Estimated by a model fitted to DFT

| Crystal | Method | Remark | Work of separation [J/m²] |
|---|---|---|---|
| P6/mmm HfB2(10-11) on Pbcn W2C(101) | estimated r2SCAN+rVV10 | - | 4.33 |
| Nb6C5(021) [C2/m]/Cu2GeTe3(121) [Imm2] junction | estimated r2SCAN+rVV10 | - | 1.92 |
| YGe(111) [Cmcm]/WSe2(0001) [P63/mmc] junction | estimated r2SCAN+rVV10 | this method failed a lab check: work of separation | 0.53 |
| TiSb2(110) [I4/mcm]/Ta(110) [Im-3m] junction | estimated r2SCAN+rVV10 | - | 3.41 |
| rock salt-type NaF(001)–Ce(111) interface | estimated r2SCAN+rVV10 | this method failed a lab check: a work of adhesion's change between two substrates | 0.48 |
| Pnma IrGe(001) on Fd-3m Ge(100) | estimated r2SCAN+rVV10 | this method failed a lab check: work of separation | 2.16 |
| AlN(11-20) [P63mc]/ScNiBi(110) [F-43m] junction | estimated r2SCAN+rVV10 | - | 1.63 |
| Cmcm TaB(010) on Ibam V6Si5(010) | estimated r2SCAN+rVV10 | - | 4.78 |